# Surrogate-model predictions for possibly hypothetical materials (not first-principles results)

With ML-DFT-HSE06, we obtain for Hg-1223 (HgCu3Ca2Ba2O8) a predicted VBM–CBM gap of 1.64 eV.

With ML-DFT-HSE06, we obtain for RbPbPS4 (Pnma) a predicted VBM–CBM gap of 3.15 eV.